Estimates for ideal, clean interfaces

P63/mmc Dy(10-10) on Fd-3m ZnAl2O4(100)
functional: surrogate r2SCAN+rVV10
remark: this method failed a lab check: work of separation
work of separation W_sep: 3.63 J m⁻²

SrNb4O6(001) deposited on calcium selenide (100)
functional: surrogate r2SCAN+rVV10
remark: this method failed a lab check: work of separation
work of separation W_sep: 1.48 J m⁻²

Co2MnGe(110) deposited on zinc germanium nitride (010)
functional: surrogate r2SCAN+rVV10
remark: this method failed a lab check: work of separation
work of separation W_sep: 2.32 J m⁻²

ScAlN2(110) [wurtzite (10-10)] deposited on ruthenium monosilicide (110)
functional: surrogate r2SCAN+rVV10
work of separation W_sep: 2.74 J m⁻²

Pd2B(101) deposited on CuAl(10-1)
functional: surrogate r2SCAN+rVV10
work of separation W_sep: 2.99 J m⁻²

cobalt monogermanide (110) deposited on calcium selenide (100)
functional: surrogate r2SCAN+rVV10
remark: this method failed a lab check: work of separation
work of separation W_sep: 0.84 J m⁻²

P4/mmm Sr2Nb5O9(001) on Pna21 BiInO3(110)
functional: surrogate r2SCAN+rVV10
remark: this method failed a lab check: work of separation
work of separation W_sep: 1.16 J m⁻²

vanadium nitride (100) deposited on Nb2Se9(001)
functional: surrogate r2SCAN+rVV10
remark: this method failed a lab check: work of separation
work of separation W_sep: 0.77 J m⁻²

titanium carbide (100) deposited on OsAs2(101)
functional: surrogate r2SCAN+rVV10
remark: this method failed a lab check: work of separation
work of separation W_sep: 2.86 J m⁻²

gadolinium antimonide (100) deposited on LaMg3(111)
functional: surrogate r2SCAN+rVV10
work of separation W_sep: 1.91 J m⁻²

diiron boride (001) deposited on Sc4C3(100)
functional: surrogate r2SCAN+rVV10
remark: this method failed a lab check: work of separation
work of separation W_sep: 3.1 J m⁻²

thallium(I) oxide (0001) deposited on Zr2N2S(0001)
functional: surrogate r2SCAN+rVV10
work of separation W_sep: 0.65 J m⁻²

niobium monoboride (010) deposited on YCuS2(100)
functional: surrogate r2SCAN+rVV10
remark: this method failed a lab check: work of separation
work of separation W_sep: 1.72 J m⁻²

Ti4O5(001) deposited on Nb4N5(001)
functional: surrogate r2SCAN+rVV10
work of separation W_sep: 3.8 J m⁻²

rubidium sulfide (110) deposited on zinc hexafluorostannate (01-12)
functional: surrogate r2SCAN+rVV10
work of separation W_sep: 0.65 J m⁻²

P42/mnm IrO2(100) on R-3c InF3(01-12)
functional: surrogate r2SCAN+rVV10
remark: this method failed a lab check: work of separation
work of separation W_sep: 1.56 J m⁻²

cobalt(II) fluoride (100) deposited on Ag2GeS3(100)
functional: surrogate r2SCAN+rVV10
work of separation W_sep: 0.29 J m⁻²

tungsten(110) on scheelite-structured calcium molybdate (112)
functional: surrogate r2SCAN+rVV10
remark: this method failed a lab check: a work of adhesion's change between two substrates
work of separation W_sep: 1.31 J m⁻²

scandium monogermanide (111) deposited on NbIr3(110)
functional: surrogate r2SCAN+rVV10
work of separation W_sep: 4.01 J m⁻²

titanium aluminum carbide 312 (0001) deposited on bismuth triiodide (01-12)
functional: surrogate r2SCAN+rVV10
remark: this method failed a lab check: work of separation
work of separation W_sep: 2.46 J m⁻²

CaPtO3(010) deposited on tin selenide (111) (Cmcm)
functional: surrogate r2SCAN+rVV10
work of separation W_sep: 1.52 J m⁻²

Pd(001) on WSi-ended W5Si3(110) (W5Si3 structure)
functional: surrogate r2SCAN+rVV10
remark: this method has passed no lab check, and failed one on pairs that react
work of separation W_sep: 4.78 J m⁻²

copper(111) on cubic perovskite-structured strontium molybdate(IV) (110)
functional: surrogate r2SCAN+rVV10
remark: this method has passed no lab check, and failed one on pairs that react
work of separation W_sep: 1.4 J m⁻²

tantalum monoboride (010) deposited on indium(110)
functional: surrogate r2SCAN+rVV10
work of separation W_sep: 3.17 J m⁻²

Mn2Au(001) deposited on trititanium aluminide (10-10)
functional: surrogate r2SCAN+rVV10
work of separation W_sep: 3.7 J m⁻²

Fm-3m Au(111) on P63mc MoN(11-20)
functional: surrogate r2SCAN+rVV10
work of separation W_sep: 2.34 J m⁻²

cuprous chromite (1-102) deposited on ScAlN2(100) [wurtzite (11-20)]
functional: surrogate r2SCAN+rVV10
work of separation W_sep: 1.52 J m⁻²

aluminum nitride (10-10) deposited on strontium peroxide (001)
functional: surrogate r2SCAN+rVV10
work of separation W_sep: 1.36 J m⁻²

Fm-3m Rh(100) on I4/mmm SnF4(001)
functional: surrogate r2SCAN+rVV10
remark: this method failed a lab check: work of separation
work of separation W_sep: 0.48 J m⁻²

zinc(0001) on delafossite-structured PtCoO2(11−20)
functional: surrogate r2SCAN+rVV10
remark: this method has passed no lab check, and failed one on pairs that react
work of separation W_sep: 2.2 J m⁻²

I4/mmm Rb2CaH4(001) on P4mm BaTiO3(100)
functional: surrogate r2SCAN+rVV10
work of separation W_sep: 0.72 J m⁻²

hafnium nitride (100) deposited on Ca3PN(100)
functional: surrogate r2SCAN+rVV10
remark: this method failed a lab check: work of separation
work of separation W_sep: 1.81 J m⁻²